Estimated by a model fitted to DFT

With ML-estimated r²SCAN+rVV10, we obtain for orthorhombic Pd2B(101)/trigonal ZrSe2(0001) (remark: this method failed a lab check: work of separation) a work of separation W_sep of 0.77 J/m^2.

Calculations on P63/mmc Cd(10-10) on Pm-3m PaIr3(110) with ML-estimated r²SCAN+rVV10 yield a work of separation W_sep of 3.35 J/m^2.

Calculations on cubic CoGa(110)/cubic GeTe(110) with ML-estimated r²SCAN+rVV10 (remark: this method failed a lab check: work of separation) yield a work of separation W_sep of 1.86 J/m^2.

Calculations on Pnnm Zr2Se(100) on Fm-3m ZrO2(110) with ML-estimated r²SCAN+rVV10 (remark: this method failed a lab check: work of separation) yield a work of separation W_sep of 1.49 J/m^2.

Calculations on cubic Bi2Ru2O7(110)/orthorhombic CaCl2(010) with ML-estimated r²SCAN+rVV10 (remark: this method failed a lab check: work of separation) yield a work of separation W_sep of 0.71 J/m^2.

Calculations on cubic PtIn2(111)/orthorhombic BeSiN2(010) with ML-estimated r²SCAN+rVV10 (remark: this method failed a lab check: work of separation) yield a work of separation W_sep of 1.08 J/m^2.

With ML-estimated r²SCAN+rVV10, we obtain for cubic RuAl(110)/tetragonal LaOF(100) (remark: this method failed a lab check: work of separation) a work of separation W_sep of 1.25 J/m^2.

Calculations on Fm-3m Cu(110) on Pnma BaCu2Se2(001) with ML-estimated r²SCAN+rVV10 (remark: this method failed a lab check: work of separation) yield a work of separation W_sep of 2.18 J/m^2.

Calculations on orthorhombic Te2SO7(110)/orthorhombic RuSb2(010) with ML-estimated r²SCAN+rVV10 yield a work of separation W_sep of 0.5 J/m^2.

Calculations on P-3m1 AgScSe2(10-12) on Fm-3m NaCl(100) with ML-estimated r²SCAN+rVV10 yield a work of separation W_sep of 0.44 J/m^2.

Calculations on tetragonal TiAl(001)/cubic FeSi(100) with ML-estimated r²SCAN+rVV10 (remark: this method failed a lab check: work of separation) yield a work of separation W_sep of 5.06 J/m^2.

Calculations on tetragonal Pd4Se(100)/cubic LuRh2(110) with ML-estimated r²SCAN+rVV10 yield a work of separation W_sep of 3.97 J/m^2.

With ML-estimated r²SCAN+rVV10, we obtain for orthorhombic Cs2S(100)/tetragonal Cu2ZnSnS4(001) a work of separation W_sep of 0.85 J/m^2.

With ML-estimated r²SCAN+rVV10, we obtain for orthorhombic Ru4Si3(001)/cubic BaO(100) (remark: this method failed a lab check: work of separation) a work of separation W_sep of 1.71 J/m^2.

With ML-estimated r²SCAN+rVV10, we obtain for Fd-3m YIr2(100) on Fm-3m ZrO2(110) (remark: this method failed a lab check: work of separation) a work of separation W_sep of 2.2 J/m^2.

Calculations on the In(101)/Si-terminated W5Si3-type Mo5Si3(110) interface with ML-estimated r²SCAN+rVV10 (remark: this method has passed no lab check, and failed one on pairs that react) yield a work of separation W_sep of 1.47 J/m^2.

Calculations on tetragonal YSi2(001)/tetragonal TaMoN(001) with ML-estimated r²SCAN+rVV10 yield a work of separation W_sep of 1.4 J/m^2.

With ML-estimated r²SCAN+rVV10, we obtain for tetragonal Mn2Au(001)/hexagonal LaSeF(10-10) (remark: this method failed a lab check: work of separation) a work of separation W_sep of 0.71 J/m^2.

Calculations on tetragonal MnGa(001)/orthorhombic LaScO3(001) with ML-estimated r²SCAN+rVV10 (remark: this method failed a lab check: work of separation) yield a work of separation W_sep of 1.73 J/m^2.

Calculations on hexagonal MgB2(10-11)/cubic YRh2(111) with ML-estimated r²SCAN+rVV10 yield a work of separation W_sep of 3.13 J/m^2.

Calculations on cubic SrF2(111)/tetragonal Sr4As2O(001) with ML-estimated r²SCAN+rVV10 yield a work of separation W_sep of 0.44 J/m^2.

With ML-estimated r²SCAN+rVV10, we obtain for tetragonal Hf2Si(001)/cubic TiW(100) [bcc (100)] a work of separation W_sep of 4.68 J/m^2.

Calculations on tetragonal TeO2(100)/rhombohedral TeO3(01-12) with ML-estimated r²SCAN+rVV10 yield a work of separation W_sep of 0.82 J/m^2.

With ML-estimated r²SCAN+rVV10, we obtain for cubic Al(111)/monoclinic PrCuS2(001) (remark: this method failed a lab check: work of separation) a work of separation W_sep of 0.86 J/m^2.

With ML-estimated r²SCAN+rVV10, we obtain for cubic Nb3Sn(100)/cubic ZrN(100) a work of separation W_sep of 2.73 J/m^2.

Calculations on cubic V3Sn(100)/tetragonal AuI(001) with ML-estimated r²SCAN+rVV10 (remark: this method failed a lab check: work of separation) yield a work of separation W_sep of 1.15 J/m^2.

With ML-estimated r²SCAN+rVV10, we obtain for hexagonal Hf(0001)/orthorhombic VB(010) a work of separation W_sep of 5.25 J/m^2.

With ML-estimated r²SCAN+rVV10, we obtain for trigonal PtTe2(0001)/tetragonal Ag2BaGeS4(100) (remark: this method failed a lab check: work of separation) a work of separation W_sep of 0.35 J/m^2.

With ML-estimated r²SCAN+rVV10, we obtain for tetragonal Hf2Si(001)/cubic Mg3NF3(100) (remark: this method failed a lab check: work of separation) a work of separation W_sep of 1.87 J/m^2.

With ML-estimated r²SCAN+rVV10, we obtain for orthorhombic Ni2Si(001)/tetragonal TiAl3(101) a work of separation W_sep of 4.59 J/m^2.

With ML-estimated r²SCAN+rVV10, we obtain for W(100) (Im-3m)/orthorhombic VB(010) a work of separation W_sep of 6.08 J/m^2.

With ML-estimated r²SCAN+rVV10, we obtain for hexagonal ZnS(0001)A/hexagonal Li3As(0001) a work of separation W_sep of 0.55 J/m^2.